Surrogate-model predictions for materials that may not exist (not calculations)

Formula	Symmetry	Theory	Remark	Predicted band-gap energy [eV]
Mn5SnBr12	C2/m	ML-HSE06	-	3.5
Y3AgIn2Te8	I-42d	ML-HSE06	-	1.4
Mg2Be3ZnSi3O12	P-1	ML-HSE06	-	6.7
Sr3PbS4	Pmmm	ML-HSE06	-	2.8
FrKBa2P2	P4/nmm	ML-HSE06	-	1.1
K3DySb2O6	Cmc2_1	ML-HSE06	4f levels left out	3.8
YIn7O12	R3	ML-HSE06	-	3.0
Zr2As6Se15	I-4	an ML model of an optimally tuned hybrid with spin-orbit coupling	-	1.7
MgZrN2	R-3m	ML-GW (G₀W₀@r2SCAN)	-	2.2
Ag3TlF6	P2_1/c	ML-HSE06	-	1.9
Ba3Sr2Bi10O20	P2_1/c	ML-HSE06	-	2.9
BaCu5SiAg2P5	Cmcm	ML-HSE06	-	0.0
Li4CdSi2Te3O4	C2	ML-HSE06	-	2.8
CuPS3	P4_2/mnm	ML-HSE06	-	2.4
NaLi2GdH4F2	P2_1	ML-HSE06	-	3.9
Mg3SbAsSe5O	P-1	ML-HSE06+D3	-	1.5
In4SbP3	P-43m	ML-GW (G₀W₀@HSE06)	-	0.9
ScTiGaSnO6	Pbam	ML-HSE06	-	2.9
KDySe2	I-42d	ML-HSE06	4f levels left out	3.3
Nd3AsO7	P2_1	ML-HSE06	4f levels left out	4.8
Tl24Hg7SnBr40	I-4m2	ML-HSEsol	-	2.5
CuSiNi4Pd10Pb	P4/mmm	ML-HSE06	-	0.0
Mg15GeTe4Se8S4	P-1	ML-HSE06	-	2.0
CaLuYO4	Pnma	ML-HSE06	-	5.2